| formula | theory | remark | estimated E$_{g}$ excluding tail states [eV] |
|---|---|---|---|
| amorphous Te$_{0.39}$Ge$_{0.23}$As$_{0.15}$Si$_{0.14}$Se$_{0.09}$ | ML-HSE06 | a learned potential made the glass | 1.5 |